Estimates, from a fitted model

ML-estimated band gap [eV]
Zr₂BiKS₆: 1.52
Ga₀.₂₅Cu₂Ge₀.₇₅Se₃: 1.12
SnS₁.₀₁Se₀.₉₉ (P-3m1): 1.58
Mn₂Fe₄H₃CO₁₁: 2.07
Cr₄CoLiO₈: 2.52
CdK₂As₂Se₆: 1.86
GaSb₂Te₄Br: 0.76
TbBaRb₃TeSe₃: 2.44
Ga₂Ag₂SiSe₆: 2.33
Ga₂Ag₀.₆Cs₁.₄Bi₂S₃Cl₈: 2.44
Ti₄InSe₈: 0.20
Dy₀.₃₅Lu₀.₆₅VO₄: 3.63
CsNa₇.₉₄Li₀.₀₆B₂₁O₃₆: 4.90
CdKSiO₃F (P-6m2): 5.13
Pb2.54Sn0.46O4: 2.53
KSnP: 1.06
Na2Sn1.92Si0.08Hg3S8: 2.48
Ti₀.₉₅Sn₀.₀₅O₂: 3.22
Rh₃ScNdNa₃O₉: 1.89
Be₀.₅₁Cd₀.₄₉O: 3.51
V₂Ca₂ClO₉: 3.32
Tm₂LaAs₃O₁₂: 5.40
Na0.11Zn0.89O (P63mc): 3.21
copper(I) tetrathiomolybdate: 1.72
Cu₃HSn₂O₆: 2.00
CrInTl₂Se₄: 0.96
Ba4LiGe3S10Cl: 2.91
Zn₀.₀₁Ga₀.₉₉As₀.₉₈Se₀.₀₂: 1.40
AgAsS₃: 2.04
Li₀.₃Na₀.₇F: 11.33
InAs0.27P0.73: 1.12
Rb₀.₉₄K₀.₀₆GeCl₃: 3.86